Surrogate-model predictions for real and hypothetical materials (not calculations).

With ML-HSE06 hybrid DFT, we obtain for the (001) surface of Ba5Ga4O10F2 [C2/c] (from the bulk band edges) an E_vac − E_VBM of 6.14 eV.
With ML-r2SCAN meta-GGA, we obtain for Ba3VSe5(100) [Pnma, No. 62] (from the bulk band edges) an E_vac − E_VBM of 3.85 eV.
With ML-r2SCAN meta-GGA, we obtain for the (331) surface of Ba2SmNbO6 [Fm-3m] (from the bulk band edges) (remark: 4f levels left out) an E_vac − E_VBM of 4.94 eV.
With ML-r2SCAN meta-GGA, we obtain for C7H8O2S(001) [P21/c, No. 14] (from the bulk band edges) an E_vac − E_VBM of 5.60 eV.
Calculations on YAgS2(001) [P212121, No. 19] (from the bulk band edges) with ML-HSE06 hybrid DFT yield an E_vac − E_VBM of 6.57 eV.
With ML-HSE06 hybrid DFT, we obtain for CaReO4Cl·2H2O(110) [Cmcm, No. 63] (from the bulk band edges) an E_vac − E_VBM of 8.19 eV.
With ML-HSE06 hybrid DFT, we obtain for the (010) surface of Ag2MgSiO4 [Pc] (from the bulk band edges) an E_vac − E_VBM of 6.78 eV.
Calculations on KWAsO6(010) [Pbcn, No. 60] (from the bulk band edges) with ML-r2SCAN meta-GGA yield an E_vac − E_VBM of 5.85 eV.
With ML-HSE06 hybrid DFT, we obtain for Sr2LaInSe5(010) [Cmc21, No. 36] (from the bulk band edges) an E_vac − E_VBM of 6.44 eV.
With ML-HSE06 hybrid DFT, we obtain for the (11-2) surface of Bi4Sb2Te9 [C2/c] (from the bulk band edges) an E_vac − E_VBM of 4.94 eV.
Calculations on FeVO4(001) [P-1, No. 2] (from the bulk band edges) with ML-r2SCAN meta-GGA yield an E_vac − E_VBM of 7.66 eV.
Calculations on Mg2ZnS3(120) [Fdd2, No. 43] (from the bulk band edges) with ML-HSE06 hybrid DFT yield an E_vac − E_VBM of 7.06 eV.
Calculations on InO(211) [I4/mmm, No. 139] (from the bulk band edges) with ML-HSE06 hybrid DFT yield an E_vac − E_VBM of 5.47 eV.
Calculations on LiCaAs(110) [F-43m, No. 216] (from the bulk band edges) with ML-r2SCAN meta-GGA yield an E_vac − E_VBM of 4.17 eV.
Calculations on Rb3PtS2(103) [Immm, No. 71] (from the bulk band edges) with ML-r2SCAN+rVV10 yield an E_vac − E_VBM of 2.77 eV.
With ML-HSE06 hybrid DFT, we obtain for Hf2(CO2)O2(0001) [P-3m1, No. 164] (from the bulk band edges) an E_vac − E_VBM of 6.53 eV.
With ML-HSE06 hybrid DFT, we obtain for the (20-1) surface of PdGeSe3 [C2/m] (from the bulk band edges) an E_vac − E_VBM of 6.02 eV.
Calculations on LaInMo2O8(10-13) [P-3m1, No. 164] (from the bulk band edges) with ML-HSE06 hybrid DFT yield an E_vac − E_VBM of 7.13 eV.
With ML-HSE06 hybrid DFT, we obtain for Ba3Al2O6(001) [I4/mmm, No. 139] (from the bulk band edges) an E_vac − E_VBM of 3.83 eV.
Calculations on the (11-20) surface of FeIn4P4Se [R3m] (from the bulk band edges) with ML-HSE06 hybrid DFT yield an E_vac − E_VBM of 5.35 eV.
With ML-HSE06 hybrid DFT, we obtain for FeGa2S5(10-1) [P2/c, No. 13] (from the bulk band edges) an E_vac − E_VBM of 6.19 eV.
With ML-r2SCAN meta-GGA, we obtain for K2ThF6(10-10) [P321, No. 150] (from the bulk band edges) an E_vac − E_VBM of 7.70 eV.
Calculations on the (10-1) surface of Mn3SbSe4 [P2/c] (from the bulk band edges) with ML-r2SCAN meta-GGA yield an E_vac − E_VBM of 4.58 eV.
With ML-r2SCAN meta-GGA, we obtain for C17H18O5(101) [C2, No. 5] (from the bulk band edges) an E_vac − E_VBM of 5.80 eV.
Calculations on Co3O7(100) [C2/c, No. 15] (from the bulk band edges) with ML-r2SCAN+U yield an E_vac − E_VBM of 7.38 eV.
Calculations on RbSbBrF3(20-3) [P-1, No. 2] (from the bulk band edges) with ML-r2SCAN meta-GGA yield an E_vac − E_VBM of 6.46 eV.
Calculations on Zn2ZrGeN4(001) [Cc, No. 9] (from the bulk band edges) with ML-r2SCAN meta-GGA yield an E_vac − E_VBM of 5.49 eV.
With ML-HSE06 hybrid DFT, we obtain for Mg3GaP3(101) [Pnma, No. 62] (from the bulk band edges) an E_vac − E_VBM of 4.17 eV.
With ML-r2SCAN+U, we obtain for the (100) surface of NiFeInO4 [Pc] (from the bulk band edges) an E_vac − E_VBM of 5.95 eV.
With ML-HSE06 hybrid DFT, we obtain for CaSb(PO4)2(11-1) [C2/m, No. 12] (from the bulk band edges) an E_vac − E_VBM of 7.05 eV.
Calculations on Ba2CaAs4(010) [Fdd2, No. 43] (from the bulk band edges) with ML-HSE06 hybrid DFT yield an E_vac − E_VBM of 3.54 eV.